Estimates for ideal, clean interfaces

Ag (100) (Fm-3m) covered by Ta2B (001) (I4/mcm) was studied in ML-estimated r²SCAN+rVV10, where its work per unit area to separate the interface into two free surfaces equals 3.28 J/m^2.

TiGa3 (112) (I4/mmm) covered by NdMg2 (110) (Fd-3m) was studied in ML-estimated r²SCAN+rVV10, where its work per unit area to separate the interface into two free surfaces equals 2.25 J/m^2.

the YVO4 (110)/Cd (0001) interface was studied in ML-estimated r²SCAN+rVV10 (remark: this method failed a lab check: a work of adhesion's change between two substrates), where its reversible work per unit area to separate the interface into two free surfaces equals 0.47 J/m^2.

Within ML-estimated r²SCAN+rVV10, P63/mmc PtSn(10-11) on P-1 Fe3Al2Si3(001) (remark: this method failed a lab check: work of separation) is found to have a work per unit area to separate the interface into two free surfaces of 3.42 J/m^2.

Pnnm Bi2O2S(021) on Fm-3m K2PdCl6(111) was studied in ML-estimated r²SCAN+rVV10, where its work per unit area to separate the interface into two free surfaces equals 0.33 J/m^2.

Within ML-estimated r²SCAN+rVV10, Fm-3m TaC(100) on Fm-3m Co(110) is found to have a work per unit area to separate the interface into two free surfaces of 2.78 J/m^2.

Bi (0001) (R-3m) covered by TaB (010) (Cmcm) was studied in ML-estimated r²SCAN+rVV10, where its work per unit area to separate the interface into two free surfaces equals 2.11 J/m^2.

Within ML-estimated r²SCAN+rVV10, Cmcm FeAl6(001) on P63/m Nb3S4(10-10) is found to have a work per unit area to separate the interface into two free surfaces of 1.9 J/m^2.

Within ML-estimated r²SCAN+rVV10, InF3 (01-12) (R-3c) covered by ScAl3 (110) (Pm-3m) (remark: this method failed a lab check: work of separation) is found to have a work per unit area to separate the interface into two free surfaces of 1.93 J/m^2.

Fd-3m LaRh2(110) on R-3c LaAlO3(01-12) was studied in ML-estimated r²SCAN+rVV10 (remark: this method failed a lab check: work of separation), where its work per unit area to separate the interface into two free surfaces equals 1.83 J/m^2.

ZrO2 (110) (P2_1/c) covered by Ti2AlN (0001) (P6_3/mmc) was studied in ML-estimated r²SCAN+rVV10 (remark: this method failed a lab check: work of separation), where its work per unit area to separate the interface into two free surfaces equals 2.36 J/m^2.

NbTe2 (10-1) (C2/m) covered by Nb3Al2C (100) (P4_132) was studied in ML-estimated r²SCAN+rVV10, where its work per unit area to separate the interface into two free surfaces equals 1.93 J/m^2.